Estimated by a model fitted to DFT

| formula | case | method | binding energy with the Fermi level at mid-gap [eV] |
|---|---|---|---|
| wurtzite AlN | As at a N site next to B on the Al site | ML-predicted HSE06 | 1.19 |